Estimates from a network trained on simulations (not simulated directly)

Lu3AlO6 (space group Cmc21), interstitial O by ML-r2SCAN with HSE06 band edges (remark: further charges may be stable) -> transition level above valence band (+1/0) 0.78 eV
ZnCO3 (zinc(II) carbonate) (space group #167), Cu on the Zn site by ML-r2SCAN with HSE06 band edges (remark: further charges may be stable) -> transition level above valence band (+1/0) 1.03 eV
Cu5Sc3In2O10 (space group #2), antisite In on the Cu sublattice by ML-hybrid DFT (HSE06) (remark: further charges may be stable) -> transition level above valence band (+1/0) 1.48 eV
BeS (space group F-43m), interstitial Mg by ML-hybrid DFT (HSE06) (remark: further charges may be stable) -> transition level above valence band (+1/0) 3.59 eV
Ca4ZnAg2Sb2P2 (space group #2), vacant Sb site by ML-hybrid DFT (HSE06) (remark: further charges may be stable) -> transition level above valence band (+1/0) 0.56 eV
PbC2O6 (space group #12), Pb interstitial by ML-hybrid DFT (HSE06) (remark: further charges may be stable) -> transition level above valence band (+1/0) 2.29 eV
CdIn2Se4 (space group Fd-3m), Se on In's site by ML-hybrid DFT (HSE06) (remark: further charges may be stable) -> transition level above valence band (+1/0) 0.97 eV
CdIn2S4 (cadmium thioindate) (space group #11), S interstitial by ML-r2SCAN with HSE06 band edges (remark: further charges may be stable) -> transition level above valence band (+1/0) 0.80 eV
HfW2O8 (hafnium tungstate) (space group #198), N on the O site by ML-hybrid DFT (HSE06) (remark: further charges may be stable) -> transition level above valence band (+1/0) 1.59 eV
BiAsTe3 (space group Pnma), Bi on Te's site by ML-DD-RSH-CAM (remark: further charges may be stable) -> transition level above valence band (+1/0) 0.26 eV
C17H17NO4Cd (space group C2), N vacancy by ML-r2SCAN+rVV10 with HSE06 band edges (remark: further charges may be stable) -> transition level above valence band (+1/0) 0.66 eV
NaErS2 (space group R-3m), Mg on Na's site by ML-r2SCAN with HSE06 band edges (remark: further charges may be stable; 4f levels left out) -> transition level above valence band (+1/0) 3.20 eV
double perovskite Sr2ZnMoO6 (space group #87), H interstitial defect by ML-hybrid DFT (HSE06) (remark: further charges may be stable) -> transition level above valence band (+1/0) 3.10 eV
ZnInGaO4 (IGZO) (space group #63), Al on the Zn site by ML-r2SCAN with HSE06 band edges (remark: further charges may be stable) -> transition level above valence band (+1/0) 2.71 eV
Cu3NbS4 (space group P-43m), Mg on Cu's site by ML-hybrid DFT (HSE06) (remark: further charges may be stable) -> transition level above valence band (+1/0) 1.82 eV
LuGG garnet, Si on the Ga site by ML-r2SCAN with HSE06 band edges (remark: further charges may be stable) -> transition level above valence band (+1/0) 5.26 eV
Ba2SiSn3S13 (space group P21/c), Cl on S's site by ML-r2SCAN with HSE06 band edges (remark: further charges may be stable) -> transition level above valence band (+1/0) 1.52 eV
ZnP2S6 (space group #15), Mn on the Zn site by ML-r2SCAN with HSE06 band edges (remark: further charges may be stable) -> transition level above valence band (+1/0) 0.32 eV
ScOCl (space group Pmmn), S on Cl's site by ML-r2SCAN+rVV10 with HSE06 band edges (remark: further charges may be stable) -> transition level above valence band (+1/0) 1.90 eV
AuAsOSe (space group #4), O interstitial by ML-DD-RSH-CAM (remark: further charges may be stable) -> transition level above valence band (+1/0) 0.56 eV
Zn8SSe7 (space group #216), antisite S on the Zn sublattice by ML-hybrid DFT (HSE06) (remark: further charges may be stable) -> transition level above valence band (+1/0) 0.39 eV
YMgAlGeO6 (space group #14), antisite Ge on the Y sublattice by ML-r2SCAN with HSE06 band edges (remark: further charges may be stable) -> transition level above valence band (+1/0) 3.20 eV
Ag2MgGeO4 (space group #82), H interstitial defect by ML-hybrid DFT (HSE06) (remark: further charges may be stable) -> transition level above valence band (+1/0) 1.93 eV
Cu2HfO3 (space group #161), Mg on the Hf site by ML-hybrid DFT (HSE06) (remark: further charges may be stable) -> transition level above valence band (+1/0) 0.20 eV
NaInP2S7 (space group C2), F on S's site by ML-hybrid DFT (HSE06) (remark: further charges may be stable) -> transition level above valence band (+1/0) 1.83 eV
ErRuO4 (space group #2), vacant O site by ML-r2SCAN+rVV10 with HSE06 band edges (remark: further charges may be stable; 4f levels left out) -> transition level above valence band (+1/0) 1.56 eV
Li4UO5 (space group #87), Cl on the O site by ML-hybrid DFT (HSE06) (remark: further charges may be stable) -> transition level above valence band (+1/0) 2.42 eV
Sr2Ag2O3 (space group #139), Sr interstitial by ML-hybrid DFT (HSE06) (remark: further charges may be stable) -> transition level above valence band (+1/0) 2.14 eV
Ba2InNbO6 (space group Fm-3m), O vacancy by ML-DD-RSH-CAM (remark: further charges may be stable) -> transition level above valence band (+1/0) 3.81 eV
Ca3BiN (space group #221), Ca interstitial by ML-r2SCAN with HSE06 band edges (remark: further charges may be stable) -> transition level above valence band (+1/0) 0.99 eV
Sr2Mg(BO3)2 (space group #166), Be on the B site by ML-r2SCAN with HSE06 band edges (remark: further charges may be stable) -> transition level above valence band (+1/0) 0.63 eV
Sr2S2Se5 (space group #14), N on the Se site by ML-r2SCAN+rVV10 with HSE06 band edges (remark: further charges may be stable) -> transition level above valence band (+1/0) 0.39 eV